Neural-network predictions for known or invented materials.

amorphous Ir54Ti21Zr17Bi8 oxide by ML-r2SCAN+rVV10 (remark: a learned potential made the glass) -> elastic modulus 94 GPa